Learned estimates of DFT results

Q: What does ML-r²SCAN shifted to the HSE06 gap give for OsSbS (P213)?
A: The estimated absorption edge offset above E_g is 0.210 eV.

Task: estimate the ML-DFT-r2SCAN result for trigonal Sr8TeOsW3O18 (#164).
Answer: A^U 0.33